Machine-learning estimates for possibly hypothetical materials (not first-principles results):

Compound; Space group; System; Method; Remark; Transition level above valence band (0/-1) [eV]
AlIrTiMg; F-43m; Al vacancy; ML-HSE06 hybrid DFT; further charges may be stable; 0.00